Estimates, from a fitted model

# ML-estimated fundamental band gap [eV]; ML-estimated low-frequency dielectric constant; ML-estimated room-temperature thermal conductivity [W/m·K]; ML-estimated formation enthalpy [eV per atom]
Tb3Ho3TaIn3O16 | 4.2 18.7 1.9 -3.2
Ag0.05Cu2Mn0.98Sn0.99Se4 | 1.2 12.2 2.0 -0.45
Cs2HoTlCl6 | 4.7 12.4 0.46 -2.2
Cs2AgScF6 | 5.5 8.9 0.8 -3.2
GaSb0.4As0.6 | 0.8 14.7 12 -0.32
Li2NiGe3S8 | 2.2 8.8 1.8 -0.70
Li0.97Ag0.03InSe2 | 2.6 8.5 3.5 -1.0
NaYSe2 | 3.2 12.3 3.1 -1.9
Pm2Ag3As3I6O27 | 3.2 11.5 0.9 -1.1
FeGeN2 | 1.6 14.3 20 -0.19
K4Mg0.08Zn0.92P2 | 1.6 8.4 1.5 -0.53
Sr2V2ZnO8 | 3.3 10.7 1.7 -2.8
LiSc2Tl3Se8 | 1.1 25.4 0.60 -1.0
Y2.4Gd1.6TiSe4O4 | 0.37 25.9 1.7 -2.9
Na3CeZn3AsP3 | 0.9 18.1 1.8 -0.73
Zr2AlSe4F27 | 6.1 5.6 1.1 -2.6
TbCeIn2Hg5Te11 | 0.9 20.7 0.47 -0.59
Cs2CdGeSe4 | 2.5 8.1 0.58 -1.0
K2Sc2Ti3O10 | 3.5 39.1 2.4 -3.3
Sn2.9Si0.1N4 | 1.8 17.3 23 -0.02
Zn0.2Mg0.8Ga2O4 | 5.2 9.5 9 -2.5
Sb2Te2.1Se0.9 | 0.30 162 1.0 -0.15
Ba0.4Sr0.6S | 4.0 10.6 3.7 -2.4
Ca2WO5 | 3.9 17.2 2.5 -2.9
Na2AgSbSe4 | 1.5 14.7 0.52 -0.58
Na3TaS4 | 3.1 9.7 1.1 -1.3
InBe4P0.7Br5.3 | 3.4 8.1 1.6 -0.9
EuTe0.95Se0.05 | 2.1 12.0 2.1 -2.0
MgSn3Ag2Se8 | 1.1 16.1 0.69 -0.53
Cs4Fe0.92V0.08O4 | 1.3 10.2 0.8 -1.6
Cu0.8Pd0.2Cl | 2.5 7.1 0.73 -0.70
Rb2Zn0.95Ba0.05O2 | 3.5 9.1 1.2 -1.6